* amorphous Mg48Si29Ti23 oxide: ML-r2SCAN meta-GGA (remark: a learned potential made the glass) formation energy per atom (ΔEf) -2.98 eV atom⁻¹
* P-3m1 La2O3(0001) on P42/nmc ZrO2(101): ML-r2SCAN+rVV10 (remark: this method failed a lab check) work of separation (WoS) 2.14 J/m2
* 1L-Sb2Te3 on a Zn(10-10) electrode: ML-r2SCAN+rVV10 with HSE06 band edges (remark: this method failed a lab check) n-SBH -0.15 eV
* Co4Be3Al (Im-3m, cubic): ML-DFT (PBEsol) modulus of rigidity 135 GPa
* Hf2Cu on Si(110), with segregated C: ML-r2SCAN with HSE06 band edges (remark: this method failed a lab check) n-SBH 0.38 eV
* bcc niobium, dilute solid solution of yttrium: ML-r2SCAN meta-GGA enthalpy of dissolution of the solute from its elemental form 1.49 eV
* ScBiI6 (R3, rhombohedral): an ML model of an optimally tuned hybrid with spin-orbit coupling estimated band gap 3.26 eV
* Li3CaAs2 (Ibam, orthorhombic): ML-r2SCAN meta-GGA (remark: without LO-TO splitting) highest phonon wavenumber at q = 0 (without LO–TO splitting) 380 cm⁻¹
* Mg(0001) on a ZnO(10−10) substrate: ML-r2SCAN+rVV10 (remark: this method failed a lab check) interfacial cleavage energy 1.65 J/m2
* C10H7NS2 (P-1, triclinic): ML-HSE06 hybrid DFT estimated band gap 2.80 eV
* AgCrSr2Cl8 (R3, rhombohedral): ML-HSE06 hybrid DFT estimated band gap 3.22 eV
* RuInGa2 (P21/c, monoclinic): ML-r2SCAN+rVV10 isotropic average of the lattice thermal conductivity tensor at 300 K without isotopic disorder (phonon Boltzmann equation, r2SCAN meta-GGA) 4.3 W m-1 K-1
* (102) Fe4GeSi surface (P4/nmm, tetragonal): ML-RPBE DFT (RPBE) adsorption energy for C* 1.97 eV
* 1L-WS2 on a TiSe2 electrode: ML-r2SCAN+rVV10 with HSE06 band edges (remark: this method failed a lab check) n-SBH 1.60 eV
* Im-3m Fe(100) on Cmc21 HfGeTe4(010), fit 2: ML-r2SCAN+rVV10 (remark: this method failed a lab check) work of separation (WoS) 1.32 J/m2
* P63/mmc Nb2AlC(0001) on top of I4mm Pb2ZrTiO6(110) [perovskite (100)]: ML-r2SCAN+rVV10 with HSE06 band edges (remark: this method failed a lab check) n-SBH 0.37 eV